Estimates from a network trained on simulations (not simulated directly):

[ML-r2SCAN+rVV10, quasi-harmonic to first order] Ti2Ta3CN7 (P4/mmm, #123): r²SCAN orientation-averaged coefficient of linear thermal expansion at 300 K = 6.2 ×10⁻⁶ K⁻¹
[ML-r2SCAN, quasi-harmonic to first order] ScKO2 (R-3m): r²SCAN orientation-averaged coefficient of linear thermal expansion at 300 K = 12.9 ×10⁻⁶ K⁻¹
[ML-r2SCAN, quasi-harmonic to first order] Al4Au3La3 (I-43d, #220): r²SCAN orientation-averaged coefficient of linear thermal expansion at 300 K = 13.8 ×10⁻⁶ K⁻¹
[ML-DFT-r2SCAN] Au3Sn2Ni3 (P2_1/c, #14): orientation-averaged linear expansion coefficient α(300 K) = 16.7 ×10⁻⁶ K⁻¹
[ML-r2SCAN, quasi-harmonic to first order] Ti4Mn2Sn3SbAs5 (P4/mmm): r²SCAN orientation-averaged coefficient of linear thermal expansion at 300 K = 14.8 ×10⁻⁶ K⁻¹
[ML-r2SCAN+rVV10, quasi-harmonic to first order] WTaSe (P2_1/c, #14): r²SCAN orientation-averaged coefficient of linear thermal expansion at 300 K = 8.3 ×10⁻⁶ K⁻¹
[ML-DFT-r2SCAN] Bi4Y12C4N3F (Fm-3m, #225): orientation-averaged linear expansion coefficient α(300 K) = 9.8 ×10⁻⁶ K⁻¹
[ML-r2SCAN, quasi-harmonic to first order] KNa4Ca4As4O16F (I-4, #82): r²SCAN orientation-averaged coefficient of linear thermal expansion at 300 K = 18.0 ×10⁻⁶ K⁻¹
[ML-r2SCAN, quasi-harmonic to first order] Al4Zn2HgGeAs4S5 (R3m): r²SCAN orientation-averaged coefficient of linear thermal expansion at 300 K = 6.1 ×10⁻⁶ K⁻¹
[ML-r2SCAN+U] MoIn2O5 (C2/c, #15): orientation-averaged linear expansion coefficient α(300 K) = 6.0 ×10⁻⁶ K⁻¹
[ML-r2SCAN, quasi-harmonic to first order] Co4AlCu3 (R3): r²SCAN orientation-averaged coefficient of linear thermal expansion at 300 K = 13.2 ×10⁻⁶ K⁻¹
[ML-r2SCAN, quasi-harmonic to first order] HfLa7O4N4 (P4/mmm, #123): r²SCAN orientation-averaged coefficient of linear thermal expansion at 300 K = 8.5 ×10⁻⁶ K⁻¹
[ML-r2SCAN, quasi-harmonic to first order] Co3ZrB2 (R-3m, #166): r²SCAN orientation-averaged coefficient of linear thermal expansion at 300 K = 7.6 ×10⁻⁶ K⁻¹
[ML-r2SCAN, quasi-harmonic to first order] V3Te3S (C2/m, #12): r²SCAN orientation-averaged coefficient of linear thermal expansion at 300 K = 14.1 ×10⁻⁶ K⁻¹
[ML-DFT-r2SCAN] Pd3Si (P-4m2, #115): orientation-averaged linear expansion coefficient α(300 K) = 12.4 ×10⁻⁶ K⁻¹
[ML-r2SCAN, quasi-harmonic to first order] Hg7Ti15N12 (Pmm2, #25): r²SCAN orientation-averaged coefficient of linear thermal expansion at 300 K = 9.4 ×10⁻⁶ K⁻¹
[ML-DFT-r2SCAN] Sn3Zr5O (P6_3/mcm, #193): orientation-averaged linear expansion coefficient α(300 K) = 9.1 ×10⁻⁶ K⁻¹
[ML-r2SCAN, quasi-harmonic to first order] CoMo3 (Fm-3m, #225): r²SCAN orientation-averaged coefficient of linear thermal expansion at 300 K = 6.7 ×10⁻⁶ K⁻¹
[ML-DFT-r2SCAN] MgSnO3 (R3c): orientation-averaged linear expansion coefficient α(300 K) = 6.7 ×10⁻⁶ K⁻¹
[ML-r2SCAN+rVV10, quasi-harmonic to first order] LaC4 (Immm, #71): r²SCAN orientation-averaged coefficient of linear thermal expansion at 300 K = 8.9 ×10⁻⁶ K⁻¹
[ML-DFT-r2SCAN] NbNiB2 (Pnma): orientation-averaged linear expansion coefficient α(300 K) = 6.3 ×10⁻⁶ K⁻¹
[ML-r2SCAN, quasi-harmonic to first order] MgScGaO4 (P4122): r²SCAN orientation-averaged coefficient of linear thermal expansion at 300 K = 6.3 ×10⁻⁶ K⁻¹
[ML-r2SCAN, quasi-harmonic to first order] Fe2Zn11 (I-43m): r²SCAN orientation-averaged coefficient of linear thermal expansion at 300 K = 18.4 ×10⁻⁶ K⁻¹
[ML-DFT-r2SCAN] Ba4Fe5Si3Pt (P4/mmm, #123): orientation-averaged linear expansion coefficient α(300 K) = 14.3 ×10⁻⁶ K⁻¹
[ML-r2SCAN, quasi-harmonic to first order] IrMgKH6 (P312, #149): r²SCAN orientation-averaged coefficient of linear thermal expansion at 300 K = 22.0 ×10⁻⁶ K⁻¹
[ML-r2SCAN, quasi-harmonic to first order] Ti3Zn4GeO12 (C2/m): r²SCAN orientation-averaged coefficient of linear thermal expansion at 300 K = 6.8 ×10⁻⁶ K⁻¹
[ML-r2SCAN, quasi-harmonic to first order] ScY6B4 (P6/mmm): r²SCAN orientation-averaged coefficient of linear thermal expansion at 300 K = 9.5 ×10⁻⁶ K⁻¹
[ML-DFT-r2SCAN] Sr4Cr4In5Ge5 (I4/mmm): orientation-averaged linear expansion coefficient α(300 K) = 17.9 ×10⁻⁶ K⁻¹
[ML-DFT-r2SCAN] In3ScP4 (P-43m): orientation-averaged linear expansion coefficient α(300 K) = 4.0 ×10⁻⁶ K⁻¹
[ML-r2SCAN, quasi-harmonic to first order] Y21Ga3Ni16Sn28Pb4 (C2/m): r²SCAN orientation-averaged coefficient of linear thermal expansion at 300 K = 12.7 ×10⁻⁶ K⁻¹
[ML-r2SCAN, quasi-harmonic to first order] hafnium carbide (Fm-3m, #225): r²SCAN orientation-averaged coefficient of linear thermal expansion at 300 K = 5.4 ×10⁻⁶ K⁻¹
[ML-r2SCAN, quasi-harmonic to first order] Na3AgSn2O2H2F10 (P1, #1): r²SCAN orientation-averaged coefficient of linear thermal expansion at 300 K = 26.0 ×10⁻⁶ K⁻¹